Predictions of a model fitted to DFT for known or invented materials

Ir(001)/KCl(001) (rock salt structure) stack / ML-r2SCAN+rVV10 with HSE06 band edges / Schottky barrier to the conduction band 3.2 eV
Au₂PtLa [P6₃/mcm, no. 193] / ML-r2SCAN meta-GGA / B_0 116 GPa